Within ML-r2SCAN meta-GGA, W2NbC [P63/mmc] is found to have an optical reflectivity R at 633 nm of 55.5 %. Within ML-r2SCAN meta-GGA, Ba20Y3Zn17Ag7 [Cmmm] is found to have an optical reflectivity R at 633 nm of 59.2 %. InSc₇ [No. 225] was studied in ML-r2SCAN meta-GGA, where its optical reflectivity R at 633 nm equals 60.2 %. Within ML-r2SCAN meta-GGA, Li₅Ni₅Pt₂ [No. 12] is found to have an optical reflectivity R at 633 nm of 62.9 %. RuCo₄Fe [No. 174] was studied in ML-r2SCAN meta-GGA, where its optical reflectivity R at 633 nm equals 63.5 %. Ag₄ScTb [No. 123] was studied in ML-r2SCAN meta-GGA, where its optical reflectivity R at 633 nm equals 51.4 %. Within ML-r2SCAN meta-GGA, Nb₄Ta₅Si [No. 123] is found to have an optical reflectivity R at 633 nm of 61.7 %. Within ML-r2SCAN meta-GGA, Al₆PdPa [No. 123] is found to have an optical reflectivity R at 633 nm of 59.1 %. InPtNi₂ [No. 225] was studied in ML-r2SCAN meta-GGA, where its optical reflectivity R at 633 nm equals 60.2 %. Within ML-r2SCAN meta-GGA, Au₇AgCa₂ [No. 115] is found to have an optical reflectivity R at 633 nm of 59.4 %. Within ML-r2SCAN meta-GGA, Sn₃ZnCu₂ [No. 8] is found to have an optical reflectivity R at 633 nm of 76.3 %. Pa2Al11Ge12Pt10Rh6 [Immm] was studied in ML-r2SCAN meta-GGA, where its optical reflectivity R at 633 nm equals 49.9 %. Within ML-r2SCAN meta-GGA, Pt₄Ca₃Si₄ [No. 71] is found to have an optical reflectivity R at 633 nm of 60.1 %. Pd₂LiSe₄ [No. 227] was studied in ML-r2SCAN meta-GGA, where its optical reflectivity R at 633 nm equals 51.0 %. AgAsSe [No. 46] was studied in ML-r2SCAN+rVV10, where its optical reflectivity R at 633 nm equals 33.7 %. Within ML-r2SCAN+rVV10, LiHf3N4 [I4/mmm] is found to have an optical reflectivity R at 633 nm of 12.7 %. Within ML-r2SCAN meta-GGA, Cu₉Mg₂Zr [No. 194] is found to have an optical reflectivity R at 633 nm of 70.9 %. IrFrO₃ [No. 194] was studied in ML-r2SCAN meta-GGA, where its optical reflectivity R at 633 nm equals 25.0 %. Bi₃Pu₄ [No. 220] was studied in ML-r2SCAN meta-GGA, where its optical reflectivity R at 633 nm equals 44.1 %. Within ML-r2SCAN meta-GGA, SnFe₃Cr₂N₃ [No. 123] is found to have an optical reflectivity R at 633 nm of 52.6 %. CaRh3Si7 [R-3c] was studied in ML-r2SCAN meta-GGA, where its optical reflectivity R at 633 nm equals 47.1 %. Sc₄GeSbSe₂ [No. 10] was studied in ML-r2SCAN meta-GGA, where its optical reflectivity R at 633 nm equals 41.0 %. SrY₂AgAs₂In₃ [No. 38] was studied in ML-r2SCAN meta-GGA, where its optical reflectivity R at 633 nm equals 50.3 %. Sc₇N₂S₂ [No. 44] was studied in ML-r2SCAN meta-GGA, where its optical reflectivity R at 633 nm equals 43.8 %.